# Learned estimates of DFT results for known or invented materials (not simulated directly)

We ran ML-r2SCAN meta-GGA on W3Sn in Pm-3n and found that its electron-phonon resistivity at 300 K is 19.0 micro-ohm cm.
When the β-Al₀.₇₅In₀.₅Ga₀.₇₅O₃/β-Al₁.₅In₀.₅O₃ heterojunction, strained to β-Ga₂O₃ (001) is calculated with an ML model of a dielectric-dependent hybrid + spin-orbit coupling (remark: this method failed a lab check), the valence band offset Ev(β-Al₀.₇₅In₀.₅Ga₀.₇₅O₃) − Ev(β-Al₁.₅In₀.₅O₃) is 0.37 eV.
When 64.2ZrO₂·23.5Ta₂O₅·12.3HfO₂ glass is calculated with ML-r2SCAN+rVV10 (remark: a learned potential made the glass), the formation energy is -3.42 eV atom⁻¹.
When P on Ga's site in Ga3InP4 in P-1 is calculated with ML-r2SCAN with HSE06 band edges (remark: further charges may be stable), the trap level Et − Ev (0/1-) is 1.75 eV.
When Ba₂₅Zr₁₆Si₅₉ glass is calculated with ML-r2SCAN meta-GGA (remark: a learned potential made the glass), the formation energy is -0.36 eV atom⁻¹.
We ran ML-r2SCAN meta-GGA on the (111) face of Nb₄MoFe in P4/mmm and found that its E_surf is 2.69 J m-2.
We ran ML-GGA-PBEsol on SrNi2In in Pmma and found that its predicted electronic band gap is 0.00 eV.
When a FeIr gate on SiO₂ is calculated with ML-r2SCAN meta-GGA (remark: a learned potential made the glass), the W_sep (unrelaxed) is 0.89 J m-2.
We ran ML-PBE0 on an Al-on-Si substitution in ZrSiO₄ in I4₁/amd (remark: further charges may be stable) and found that its trap level Et − Ev (0/1-) is 1.08 eV.
When SnV₂O₇ in P2₁ is calculated with ML-r2SCAN meta-GGA, the E_form is -2.28 eV atom⁻¹.
When Pnma Tl2BeF4(001) on Fd-3m Bi2Sn2O7(110) is calculated with ML-r2SCAN+rVV10 (remark: this method failed a lab check), the work of separation (WoS) is 0.55 J m-2.
When cubic CuI(110) covered by B(11-20), fit 2 is calculated with ML-r2SCAN+rVV10 (remark: this method failed a lab check), the work of separation (WoS) is 1.22 J m-2.
When ScAg₂Ru in Immm is calculated with ML-r2SCAN meta-GGA, the predicted electronic band gap is 0.00 eV.
When the YPO₄(100)–Ir(111) interface is calculated with ML-r2SCAN+rVV10 with HSE06 band edges, the Schottky barrier height for electrons is 4.24 eV.
When SiOSe in I2₁2₁2₁ is calculated with ML-r2SCAN+rVV10, the shear modulus μ is 27.3 GPa.
When the NiCl₂O₈ bilayer is calculated with ML-r2SCAN+rVV10 (remark: this method failed a lab check), the reversible work of separation per unit interface area is 0.186 J m-2.
We ran ML-r2SCAN+rVV10 on amorphous Zn60Al18Sn13In9 oxide (remark: a learned potential made the glass) and found that its formation energy is -1.93 eV atom⁻¹.
We ran ML-r2SCAN meta-GGA on BaLa2(W3O8)(WO3)2 in C2/c (remark: without LO-TO splitting) and found that its maximum zone-center phonon frequency (no LO-TO splitting) is 788 cm⁻¹.
When Mo3Ga on diamond(001) is calculated with ML-r2SCAN with HSE06 band edges (remark: this method failed a lab check), the Schottky barrier height for electrons is 4.08 eV.
When an O-on-F substitution in Mg₃Cr₂F₁₂ in P2₁/c (in the growth limit that most favours this defect) is calculated with ML-r2SCAN with HSE06 band edges (remark: further charges may be stable), the energy of defect formation with the Fermi level at the gap centre is 1.72 eV.
When Nd₁₂Ni₁₀Mo₃Ru₅ in P6₃ is calculated with ML-r2SCAN meta-GGA, the K0 is 96 GPa.
We ran ML-r2SCAN meta-GGA on Hf₂₂Ta₃N₂₆ in Ibam and found that its electron-phonon resistivity at 300 K is 48 micro-ohm cm.
When the (110) surface of BaCaB4H16 in Pmn21 is calculated with ML-r2SCAN meta-GGA, the VBM depth below vacuum is 7.64 eV.
When In0.4375Ga0.5625As0.6875P0.3125/Al0.625Ga0.375As0.5P0.5 on GaAs(001) is calculated with ML-HSE06 + spin-orbit coupling (remark: this method failed a lab check), the valence band offset Ev(In₀.₄₃₇₅Ga₀.₅₆₂₅As₀.₆₈₇₅P₀.₃₁₂₅) − Ev(Al₀.₆₂₅Ga₀.₃₇₅As₀.₅P₀.₅) is 0.50 eV.